Surrogate-model predictions for known or invented materials (not calculations):

- La3Sb on amorphous Al2O3: ML-DFT (r2SCAN) (remark: a learned potential made the glass) unrelaxed W_sep 2.71 J m⁻²
- crystalline Nb3Ru on a-HfO2, with 7 O/nm² at the interface: ML-DFT (r2SCAN) (remark: a learned potential made the glass) unrelaxed W_sep 3.02 J m⁻²
- PbHf on amorphous HfO2: ML-DFT (r2SCAN) (remark: a learned potential made the glass) unrelaxed W_sep 1.53 J m⁻²
- crystalline Cr3Pt on a-Al2O3: ML-DFT (r2SCAN) (remark: a learned potential made the glass) unrelaxed W_sep 2.47 J m⁻²
- crystalline V3MoN4 on a-ZrO2, with 4.5 O/nm² at the interface: ML-DFT (r2SCAN) (remark: a learned potential made the glass) unrelaxed W_sep 3.84 J m⁻²
- largely disordered MoSr on a-HfO2: ML-DFT (r2SCAN) (remark: a learned potential made the glass) unrelaxed W_sep 3.04 J m⁻²
- V3Ta on a-ZrO2: ML-DFT (r2SCAN) (remark: a learned potential made the glass) unrelaxed W_sep 3.94 J m⁻²
- GaOs on a-Al2O3, with 7 O/nm² at the interface: ML-DFT (r2SCAN) (remark: a learned potential made the glass) unrelaxed W_sep 2.14 J m⁻²
- crystalline Ni3W on amorphous Al2O3: ML-DFT (r2SCAN) (remark: a learned potential made the glass) unrelaxed W_sep 2.03 J m⁻²
- crystalline Ni3Tc on a-Al2O3: ML-DFT (r2SCAN) (remark: a learned potential made the glass) unrelaxed W_sep 1.58 J m⁻²
- HfSr on a-ZrO2: ML-DFT (r2SCAN) (remark: a learned potential made the glass) unrelaxed W_sep 3.11 J m⁻²
- Cr3Al on a-Al2O3: ML-DFT (r2SCAN) (remark: a learned potential made the glass) unrelaxed W_sep 1.73 J m⁻²
- Os3Sr on a-ZrO2, with 7 O/nm² at the interface: ML-DFT (r2SCAN) (remark: a learned potential made the glass) unrelaxed W_sep 2.61 J m⁻²
- PtV on a-SiO2: ML-DFT (r2SCAN) (remark: a learned potential made the glass) unrelaxed W_sep 1.11 J m⁻²
- Lu3Ti on a-HfSiO4: ML-DFT (r2SCAN) (remark: a learned potential made the glass) unrelaxed W_sep 3.49 J m⁻²
- CrTi on amorphous ZrO2: ML-DFT (r2SCAN) (remark: a learned potential made the glass) unrelaxed W_sep 4.21 J m⁻²
- crystalline TiAlV2 on a-HfO2, with 4.5 O/nm² at the interface: ML-DFT (r2SCAN) (remark: a learned potential made the glass) unrelaxed W_sep 3.19 J m⁻²
- FeRe on a-SiO2: ML-DFT (r2SCAN) (remark: a learned potential made the glass) unrelaxed W_sep 1.43 J m⁻²
- Fe3Nb on a-ZrO2: ML-DFT (r2SCAN) (remark: a learned potential made the glass) unrelaxed W_sep 2.93 J m⁻²
- Os3Sr on a-SiO2: ML-DFT (r2SCAN) (remark: a learned potential made the glass) unrelaxed W_sep 1.78 J m⁻²
- crystalline W3TiC4 on a-ZrO2: ML-DFT (r2SCAN) (remark: a learned potential made the glass) unrelaxed W_sep 1.69 J m⁻²
- crystalline W3Sc on a-HfO2: ML-DFT (r2SCAN) (remark: a learned potential made the glass) unrelaxed W_sep 3.78 J m⁻²
- Hf3Sn on a-Al2O3: ML-DFT (r2SCAN) (remark: a learned potential made the glass) unrelaxed W_sep 1.91 J m⁻²
- ReTc on a-ZrO2: ML-DFT (r2SCAN) (remark: a learned potential made the glass) unrelaxed W_sep 2.82 J m⁻²
- crystalline OsRu on amorphous ZrO2: ML-DFT (r2SCAN) (remark: a learned potential made the glass) unrelaxed W_sep 1.75 J m⁻²
- largely disordered Al3Pt on a-SiO2: ML-DFT (r2SCAN) (remark: a learned potential made the glass) unrelaxed W_sep 1.22 J m⁻²
- crystalline Hf3TcN4 on a-ZrO2: ML-DFT (r2SCAN) (remark: a learned potential made the glass) unrelaxed W_sep 2.90 J m⁻²
- crystalline Pt3Al on a-ZrO2, with 4.5 O/nm² at the interface: ML-DFT (r2SCAN) (remark: a learned potential made the glass) unrelaxed W_sep 3.18 J m⁻²
- Mn3W on amorphous Al2O3: ML-DFT (r2SCAN) (remark: a learned potential made the glass) unrelaxed W_sep 2.32 J m⁻²
- Cu3Ti on a-Al2O3: ML-DFT (r2SCAN) (remark: a learned potential made the glass) unrelaxed W_sep 1.78 J m⁻²
- In3Sr on a-SiO2: ML-DFT (r2SCAN) (remark: a learned potential made the glass) unrelaxed W_sep 1.25 J m⁻²
- crystalline Ru3Ir on amorphous HfSiO4: ML-DFT (r2SCAN) (remark: a learned potential made the glass) unrelaxed W_sep 0.89 J m⁻²